Predictions of a model fitted to DFT for materials that may not exist (not first-principles results):

Q: What does ML-r2SCAN give for a-HfSiO4 covered by crystalline Hf3Nb (remark: a learned potential made the glass)?
A: The rigid work of separation is 3.16 J/m².